Crystal; Space group; Case; Theory; Result
C14H11GdN2O11; P-1; -; ML-r2SCAN+rVV10; hole mass 13.1 m_e
C2H5BrN6PbS; P2_1/c, no. 14; -; ML-r2SCAN+rVV10; hole mass 3.9 m_e
Hf7 O16 Pb1; P1, no. 1; -; ML-r²SCAN; hole mass 3.21 m_e
B2 Cu4 K5 O8; Cmc2_1, no. 36; -; ML-r2SCAN+U; hole mass 10.4 m_e
Cs3 F9 Hg2 Ni1; P-3m1, no. 164; -; ML-r2SCAN+U; hole mass 1.44 m_e
Ce2 Hf3 O16 Zr3; I4/mmm, no. 139; -; ML-r²SCAN; hole mass 1.73 m_e
F8 Ge3 Tl2; C2/m, no. 12; -; ML-r2SCAN+U; hole mass 2.65 m_e
Bi24 Pt1 S48 Sb7; P1, no. 1; -; ML-r2SCAN+rVV10; hole mass 5.3 m_e
MgGaF5·7H2O; P-1, no. 2; -; ML-r2SCAN+rVV10; hole mass 19.5 m_e
Ca23 O32 Pd1 Sn4; Cmmm, no. 65; -; ML-r²SCAN; hole mass 10.4 m_e
Hf1 O26 P6 Sr1 Ti4; R-3m, no. 166; -; ML-r²SCAN; hole mass 3.9 m_e
As1 Cu1 S3; P4_2/nmc, no. 137; -; ML-r²SCAN; hole mass 1.31 m_e
Al8Pd2Pb2Au6O27; P-3; -; ML-r²SCAN; hole mass 4.2 m_e
Cu2 Mn1 O6 Pa1; P1, no. 1; -; ML-r²SCAN; hole mass 3.3 m_e
Na1 O8 Pt1 S2; C2/m, no. 12; -; ML-r²SCAN; hole mass 5.7 m_e
C15H8FNO2; P-1; -; ML-r2SCAN+rVV10; hole mass 7.3 m_e
Ba1 Cu2 Rh4 S8; P-1, no. 2; -; ML-r²SCAN; hole mass 1.90 m_e
C10H6FIO; P2_1/c, no. 14; -; ML-r2SCAN+rVV10; hole mass 5.7 m_e
Cs2 F9 Ga1 Mn1; C2, no. 5; -; ML-r2SCAN+U; hole mass 21.9 m_e
Na2ScAsSe4; P2/m; -; ML-r²SCAN; hole mass 0.67 m_e
In16 O36 Pd1 Te1 Zn8; P-43m, no. 215; carriers: holes; ML-HSE06 with spin-orbit coupling where it matters, averaged at 300 K, over all directions; HSE06 mean hole effective mass mh* 6.8 m_e
As1 Li2 Na1; Cm, no. 8; -; ML-r²SCAN; hole mass 0.59 m_e
Ag1 Ba1 S2 Se1 Y1; Cmcm, no. 63; -; ML-r²SCAN; hole mass 0.79 m_e
Ca1 F6 K2 Ni1; Fm-3m, no. 225; -; ML-r2SCAN+U; hole mass 14.1 m_e
C3 Ge1 O8; Aem2, no. 39; -; ML-r2SCAN+U; hole mass 6.8 m_e
H9 Li3 O24 P15 V5; P-1, no. 2; -; ML-r2SCAN+rVV10; hole mass 18.1 m_e
Zn5Re3WClO18; P3; -; ML-r²SCAN; hole mass 8.2 m_e
Ba4SiI4; C2/m; -; ML-r2SCAN+rVV10; hole mass 1.90 m_e
C10H10CoHf4O4; P2_1/c, no. 14; -; ML-r2SCAN+rVV10; hole mass 4.8 m_e
Ca1 F6 Hf1; Cmme, no. 67; -; ML-r²SCAN; hole mass 4.0 m_e
Ag3 Ge1 O5 Sc1; Cc, no. 9; -; ML-r²SCAN; hole mass 3.09 m_e
RhSbO4; P21/c; -; ML-r²SCAN; hole mass 3.4 m_e